Properties predicted by machine learning for materials that may not exist

When YP in F-43m is calculated with ML-r2SCAN shifted to the HSE06 gap, the η$_{max}$ of an ideal 0.5 μm thick solar cell (direct transitions only) is 7.6 %.

We ran ML-r2SCAN+U shifted to the HSE06 gap on Na3La3MnCoO10 in Pna21 and found that its η$_{max}$ of an ideal 0.5 μm thick solar cell (direct transitions only) is 6.7 %.